Estimates from a network trained on simulations for known or invented materials.

Calculations on hexagonal Nb3Se4(10-10) deposited on orthorhombic Cu2GeTe3(010) with ML-r2SCAN+rVV10 (remark: this method failed a lab check) yield an interfacial work of separation of 0.88 J m⁻².

With ML-r2SCAN+rVV10, we obtain for P63/mmc C(0001) on Pbcn AlTaO4(010) (remark: this method failed a lab check) an interfacial work of separation of 0.39 J m⁻².